These calculated values have been blurred a little, so none is exact

[approximate HSE] 4H-silicon carbide, B-for-C substitution neighboring an interstitial O atom: binding energy (positive if they attract) (B_C(0) + O_i(+1) → B_C–O_i(+1)) = 2.65 eV
[approximate HSE] corundum (alumina), Ge-for-Al substitution neighboring an interstitial H atom: binding energy (positive if they attract) (between neutral defects) = 2.21 eV
[approximate HSE] monoclinic hafnium oxide in P2₁/c, No. 14, Mg-for-Hf substitution neighboring a S-for-O substitution: binding energy (positive if they attract) (Mg_Hf(-2) + S_O(+2) → Mg_Hf–S_O(0)) = 2.15 eV
[approximate HSE] diamond cubic Si in Fd-3m, Ge on Si's site next to Pt on Si's site: binding energy (positive if they attract) (between neutral defects) = -0.09 eV
[approximate r²SCAN] ordered ferroelectric HZO, interstitial Pt (Ptᵢ) diffusion, neutral charge state: migration barrier (along [1 0 0]) = 0.84 eV
[approximate HSE] wurtzite GaN in P63mc, S on N's site next to Sc on Ga's site: binding energy (positive if they attract) (between neutral defects) = 0.04 eV